Q: What does ML-r2SCAN+rVV10 give for a Ba4As2O (001)/SiC (110) (F-43m) junction (remark: this method failed a lab check)?
A: The ideal work of separation (W_sep) is 1.26 J m-2.

Task: estimate the ML-r2SCAN+rVV10 result for Fm-3m ThSe(100) on Fm-3m PaN(100) (remark: this method failed a lab check).
Answer: ideal work of separation (W_sep) 1.57 J m-2